Values estimated by a neural network for known or invented materials (not simulated directly).

| crystal | symmetry | case | method | remark | result |
|---|---|---|---|---|---|
| CaTiTeO6 | #149 | - | ML-r2SCAN meta-GGA | - | enthalpy of formation -2.4 eV per atom |
| MnFe6Mg6 | R-3m | neutral Fe vacancy, Fe-rich | ML-r2SCAN meta-GGA | - | E_form 1.1 eV |
| Ru(0001) on CaF2(110) (fluorite structure) | - | - | ML-r2SCAN+rVV10 with HSE06 band edges | - | n-type SBH 4.3 eV |
| ZnSn7P10 | #7 | - | ML-G0W0 with spin-orbit coupling | - | estimated E_gap 1.3 eV |
| Sc4Pt7Si6 | #12 | - | ML-r2SCAN meta-GGA | - | direction-averaged coefficient of linear thermal expansion (CLTE) at room temperature 9 ×10⁻⁶ K⁻¹ |
| Mg4As2N2Se | #12 | - | ML-r2SCAN+rVV10 | - | shear modulus 34 GPa |
| melt-quenched amorphous Si34.4Mg7O24N34.6 | - | - | ML-r2SCAN+rVV10 | a learned potential made the glass | density 2.9 g/cm3 |
| C6H4O2NTl | P21 | - | ML-r2SCAN+rVV10 | - | average electron effective mass 3 m₀ |
| Sr2HfO4 | #55 | - | ML-r2SCAN meta-GGA | - | static relative permittivity 18 |
| (0 0 1) iron(II) nitrate surface | #14 | from the bulk band edges | ML-r2SCAN+U | - | E_vac − E_VBM 7.5 eV |
| Al3SiGeO3 | #8 | - | ML-r2SCAN meta-GGA | - | enthalpy of formation -1.9 eV per atom |
| (0 0 1) C12H19N3O5 surface | #5 | from the bulk band edges | ML-r2SCAN+U | - | E_vac − E_VBM 5.6 eV |
| interface of Sr0.5Ca0.5SnO3 with KTaO3, strained to SrHfO3 (001) | - | - | an ML model of a dielectric-dependent hybrid+SOC | this method failed a lab check | electron barrier from Sr0.5Ca0.5SnO3 into KTaO3 -0.1 eV |
| Mo5B2As | #140 | neutral boron vacancy defect (v_B), B-rich limit | ML-r2SCAN meta-GGA | - | E_form 1.4 eV |
| Ca2InAsN4 | I-42m | - | ML-r2SCAN meta-GGA | - | bulk elastic modulus 114 GPa |
| a-Sc0.7Ta0.3O1.8 on SiGe3 | - | - | ML-r2SCAN with hybrid band edges | a learned potential made the glass; this method failed a lab check | ΔEc (barrier for electrons) 2.0 eV |
| interface of In0.6875Ga0.3125As0.3125P0.6875 with GaAs0.875Sb0.125, strained to GaAs (110) | - | - | ML-HSE06+SOC | this method failed a lab check | hole barrier from In0.6875Ga0.3125As0.3125P0.6875 into GaAs0.875Sb0.125 -0.3 eV |
| IrPd3Ge4 | Pca21 | Ir and Pd on each other's sites, charge: 0 | ML-r2SCAN meta-GGA | - | defect formation energy E_form of a closely spaced antisite pair 0.2 eV |
| amorphous Ti49Si40Y11 oxide | - | - | ML-r2SCAN meta-GGA | a learned potential made the glass | static dielectric constant 13 |
| SrAgP(10-10) (P63/mmc) covered by SrF2(110) (Fm-3m) | - | - | ML-r2SCAN+rVV10 | this method failed a lab check | ideal work of separation 0.5 J m-2 |
| (1 1 1) Li2PdSb surface | #216 | - | ML-r2SCAN meta-GGA | - | γ_surf 0.7 J m-2 |
| melt-quenched amorphous Si27.7Ca15.6O28.4N28.4 | - | - | ML-r2SCAN+rVV10 | a learned potential made the glass | energy of formation -2.2 eV per atom |
| Fe4Mo5Ru5W6 | #225 | - | ML-r2SCAN meta-GGA | - | room-temperature resistivity 53 μΩ·cm |
| As2Te3(100) (C2/m) on top of CaCd2Sb2(10-11) (P-3m1) | - | - | ML-r2SCAN+rVV10 with HSE06 band edges | - | hole barrier from As2Te3 into CaCd2Sb2 -0.9 eV |
| (1 1 1) MnRhIr surface | #123 | - | ML-r2SCAN+rVV10 | - | γ_surf 2.9 J m-2 |
| HgFeMg2F8 | #2 | - | ML-r2SCAN+U | - | effective hole mass 33 m₀ |
| Tl2Ca2O5 | C2/m | - | ML-r2SCAN meta-GGA | - | effective hole mass 1.6 m₀ |
| AlGaN2(10-10) covered by Zr2Ga | - | - | ML-r2SCAN with HSE06 band edges | this method failed a lab check | n-type SBH 1.5 eV |
| Ca5Sn3 | P63/mcm | (11-22) surface | ML-r2SCAN+rVV10 | - | electron work function 3.3 eV |
| Cs2Sb2MnS5 | #62 | - | ML-HSE06 hybrid DFT | - | estimated E_gap 2.6 eV |
| (11-20) ThMgAsN surface | #156 | - | ML-r2SCAN meta-GGA | - | γ_surf 1.1 J m-2 |
| a-HfO2/largely disordered Pt3Sr interface, with 2 interfacial O atoms per nm² | - | - | ML-r2SCAN meta-GGA | a learned potential made the glass; this method failed a lab check | effective work function 4.6 eV |